Machine-learning estimates, not calculations

Within ML-predicted r²SCAN+rVV10, P4/nmm PrOI(001) on P4/nmm CaHCl(001) is found to have a work of separation of 0.16 J/m2.
Within ML-predicted r²SCAN+rVV10, Bi$_4$Se$_3$(0001)/TiRe(111) is found to have a work of separation of 2.75 J/m2.
Within ML-predicted r²SCAN+rVV10, TiSe$_2$(0001)/CdBr$_2$(0001) [4H polytype] (remark: this method failed a lab check: work of separation) is found to have a work of separation of 0.23 J/m2.
α-W(111)/Sb$_2$Te$_3$(0001) was studied in ML-predicted r²SCAN+rVV10 (remark: this method failed a lab check: work of separation), where its work of separation equals 2.37 J/m2.
CoSn$_2$(110)/Hf$_2$Si(001) was studied in ML-predicted r²SCAN+rVV10, where its work of separation equals 3.52 J/m2.
TaSi$_2$(10$\bar{1}$1)/W$_2$C(010) was studied in ML-predicted r²SCAN+rVV10, where its work of separation equals 4.5 J/m2.
NbFeSb(110)/cubic CuI(100) was studied in ML-predicted r²SCAN+rVV10, where its work of separation equals 0.89 J/m2.
Ta$_2$Si(101)/MgMoN$_2$(0001) was studied in ML-predicted r²SCAN+rVV10 (remark: this method failed a lab check: work of separation), where its work of separation equals 1.87 J/m2.
Within ML-predicted r²SCAN+rVV10, Pnnm RuSb2(110) on P-3m1 ZrS2(0001) is found to have a work of separation of 0.39 J/m2.
Within ML-predicted r²SCAN+rVV10, Pm-3m KNiF3(100) on Pnnm CaCl2(010) is found to have a work of separation of 0.65 J/m2.
P-62m Pt2Ge(10-10) on Fm-3m Ir(100) was studied in ML-predicted r²SCAN+rVV10, where its work of separation equals 4.31 J/m2.
IrGe$_4$(0001)/CoPt(101) was studied in ML-predicted r²SCAN+rVV10, where its work of separation equals 2.93 J/m2.
Within ML-predicted r²SCAN+rVV10, Co$_2$AlSi$_2$(01$\bar{1}$1)/ScTe(10$\bar{1}$1) is found to have a work of separation of 2.2 J/m2.
Within ML-predicted r²SCAN+rVV10, CaTi$_2$O$_4$(010)/Al(110) is found to have a work of separation of 1.81 J/m2.
HoTl(110)/WB(001) was studied in ML-predicted r²SCAN+rVV10, where its work of separation equals 2.95 J/m2.
cubic SrZrO$_3$(100)/CaCl$_2$(100) was studied in ML-predicted r²SCAN+rVV10, where its work of separation equals 0.8 J/m2.